# Output of a DFT surrogate for real and hypothetical materials (not first-principles results)

1. PdNi2P in Cmcm: ML-r2SCAN estimated band gap with spin-orbit coupling 0.00 eV